Machine-learning estimates, not calculations

alpha-Al2O3 (R-3c), Be_Al-O_i pair
functional: ML-predicted HSE06
remark: shallow levels aren't counted
transition level above valence band (-1/-3): 4.81 eV

zinc-blende BN, Mn_B substitutional defect with S substituting for N as its nearest neighbour
functional: ML-predicted HSE06
remark: shallow levels aren't counted
E(0/-1) − E_VBM: 5.5 eV

zinc-blende AlAs (F-43m), F occupying one As site and Cl occupying one As site on neighbouring sites
functional: ML-estimated HSE06
remark: shallow levels aren't counted
transition level above valence band (+2/0): 1.16 eV

SiGe, ordered as zinc blende (the real alloy is random), N_i interstitial beside a V_Si vacancy
functional: surrogate HSE06
remark: shallow levels aren't counted
transition level for -1/-2 relative to the VBM: 0.98 eV

rutile GeO2 (P42/mnm), I_O-V_Ge complex
functional: estimated HSE06
remark: shallow levels aren't counted
transition level above valence band (+1/0): 1.68 eV

rutile SnO2, N at a site normally held by O adjacent to a single Ni interstitial
functional: ML-estimated HSE06
remark: shallow levels aren't counted
E(+5/+3) − E_VBM: 0.04 eV

monoclinic HfO2, Ca_Hf substitution next to a Co_i interstitial
functional: ML-predicted HSE06
remark: shallow levels aren't counted
transition level above valence band (0/-1): 3.34 eV

monoclinic ZrO2, C_Zr-F_O pair
functional: surrogate HSE06
remark: shallow levels aren't counted
-1/-3 level relative to the VBM: 4.54 eV

wurtzite GaN, Na on Ga's site next to interstitial Li
functional: surrogate HSE06
remark: shallow levels aren't counted
+1/0 level relative to the VBM: 0.21 eV

zinc-blende InP, nearest-neighbour configuration of Ta occupying one In site and a single Nb atom replacing In
functional: ML-HSE06
remark: shallow levels aren't counted
transition level for +4/+3 relative to the VBM: 0.14 eV

4H-SiC (P63mc), interstitial Fe with substitutional F on the C site as its nearest neighbour
functional: ML-HSE06
remark: shallow levels aren't counted
transition level above valence band (+2/+1): 1.4 eV

α-quartz SiO2, nearest-neighbour pair of Mg on the Si sublattice and interstitial Cu
functional: ML-predicted HSE06
remark: shallow levels aren't counted
transition level above valence band (+2/+1): 0.37 eV

silicon, Ga_Si substitution paired with Hf substituting for Si
functional: surrogate HSE06
remark: shallow levels aren't counted
ε(+1/0) referenced to the valence band edge: 0.08 eV

Hf0.5Zr0.5O2 in hafnia's polar orthorhombic form, with Hf and Zr in alternate (001) planes, nearest-neighbor pair of an extra, interstitial Na atom and La substituting for Hf
functional: surrogate HSE06
remark: shallow levels aren't counted
+2/+1 level, VBM-referenced: 0.5 eV

C (Fd-3m), Bi on C's site next to vanadium (V, which isn't a vacancy) on C's site
functional: surrogate HSE
remark: shallow levels aren't counted
(0/+1) donor level above the valence band: 1.96 eV

MgO (Fm-3m), O vacancy paired with a C atom at an interstitial site
functional: estimated HSE06
remark: shallow levels aren't counted
transition level above valence band (+2/+1): 2.92 eV